Estimated by a model fitted to DFT

ML-estimated HSE06 gives a defect pair of an Al-on-O antisite defect and substitutional Nb on the Al site in theta-Al2O3 [C2/m, no. 12] (remark: shallow levels aren't counted) a transition level above valence band (+5/+4) of 2.05 eV.